Estimates, from a fitted model

Columns: ML-estimated atomic volume [Å^3]; ML-estimated characteristic Debye temperature [K]
TaCoP = 12.6 424
NiRh₂O₄ = 10.8 367
Co3SnNa12ClO12 [P21/c] = 14.3 377
Co₂O₄Sr = 11.8 418
K₃CdF₆ = 17.6 262
ordered BeSiAs₀.₅P₁.₅ = 17.0 579
HoGa₃(LaO₃)₄ = 14.1 426
H8LiNNi3O16P4 = 9.6 519
Li₃Zn₂PO₆ = 10.5 509
InSCl₇ = 28 158
ZrAsS₄ = 23 241
RbZnN₅H = 15.5 247
RbAsCl2O4 = 20 184
Ga₄Co₂Si₅O₁₈ [Cccm] = 13.0 500
MgLaCuBO₅ [P4bm] = 10.9 498
Ba₀.₉₂La₀.₀₈Ag₅ = 22 183
Zn2CdO3 = 13.1 348
Hf₃P₃Ni₄ [Pnma] = 13.6 395
Rb₄F₃Fe₃S₁₂ = 24 213
Zr₃B₄ = 12.0 711
Gd₆Mn₂₁Ni₃Sn₂ = 16.6 317
Bi0.76Sb1.24YO4Cl = 16.2 320
CaH5C5BrNF4 = 12.6 220
Na2Cu2As2O7F2 = 12.3 390